Estimates, from a fitted model

# ML-estimated band gap energy [eV]; ML-estimated incompressibility [GPa]; ML-estimated Young's modulus E [GPa]; ML-estimated room-temperature thermal conductivity [W m⁻¹ K⁻¹]
Ag₃InP₂: 0.57 80 69 2.3
ZnO₀.₂₅S₀.₇₅ [P6₃mc, #186]: 3.10 89 93 6.3
Y₀.₀₃Bi₂.₉₇BrO₄: 2.69 46.3 58 1.0
CdO₄Yb₂: 4.11 139 140 4.1
Ag2ZnTe2: 1.04 46.1 38.6 0.42
Zn0.4Mg0.6Ga2O4: 4.84 189 226 8
Sb₁.₅₄Bi₀.₄₆S₀.₄Se₂.₆: 0.97 34.7 40.8 0.61
AgCu₂Se₄Ta: 2.27 32.0 42.6 2.1
CdO₉Sr₃Ta₂: 4.35 140 155 2.0
BaS₇Sb₄: 1.69 29.1 39.5 0.78
Mg₀.₉Mn₀.₁SiN₂: 4.28 183 270 15
SmZn0.3Mg2.7P3: 1.23 64 102 2.3
Cs2SnBr0.54Cl5.46: 4.19 10.7 14.3 0.64
Ga₄O₈Si: 5.54 179 220 7.8
Nb₀.₉₉V₀.₀₁Cu₃Se₄: 2.13 37.5 56 3.3
Zn₀.₂Cd₀.₈SnAs₂: 0.35 59 67 3.8
MnSe0.95S0.05: 2.92 51 42.4 3.3
MgSSe: 2.74 62 87 3.0
ErK₂O₆Re: 2.15 122 161 3.2
Cs₂MgSn₃Te₈: 1.06 14.7 21.5 0.44
Ga₂GeMg₅Se₁₀: 2.32 43.3 52 1.6
Na3Cu(BO2)5: 2.90 56 73 4.1
La2SiO6: 5.60 123 135 3.9
Li₀.₆₃Zn₀.₅Ge₁.₅Ga₀.₃₇N₃: 3.40 148 217 13